| Crystal | Method | Remark | n-type Schottky barrier height [eV] |
|---|---|---|---|
| film of ZrSi on GaN(10-10) | ML-r2SCAN with HSE06 band edges | this method failed a lab check | 0.8 |